Surrogate-model predictions

Compound; Functional; Remark; Work of separation per unit area [J/m²]
LaInO₃(100) covered by Pd₃Te₂(010); surrogate r2SCAN+rVV10; this method failed a lab check: work of separation; 1
Pm-3m TbMg(100) on Fd-3m SrPd2(100); surrogate r2SCAN+rVV10; -; 3
K₂O(111) covered by SrMoO₄(001); surrogate r2SCAN+rVV10; -; 0.3
R-3m Sr3P2O8(0001) on P-3m1 Mg3Sb2(10-11); surrogate r2SCAN+rVV10; -; 0.7
V₆Si₅(010) covered by Cu₃Sn(100); surrogate r2SCAN+rVV10; -; 2.7
SrPd₅(112̄1) covered by Cr₃C(010); surrogate r2SCAN+rVV10; -; 4.5
Mo₂C(010) covered by Rh(110); surrogate r2SCAN+rVV10; -; 4.9
ilmenite-type CaSnO₃(011̄2) covered by ZnO(101̄0); surrogate r2SCAN+rVV10; -; 1.3
TiSi₂(111) [Fddd] covered by Mg(101̄1); surrogate r2SCAN+rVV10; -; 1.6
cubic ZnS(110) covered by Cu₂CdSnTe₄(101); surrogate r2SCAN+rVV10; -; 0.4
SnO₂(100) covered by FeAs₂(010); surrogate r2SCAN+rVV10; -; 1.1
CdF₂(110) covered by ThTe(110); surrogate r2SCAN+rVV10; this method failed a lab check: work of separation; 2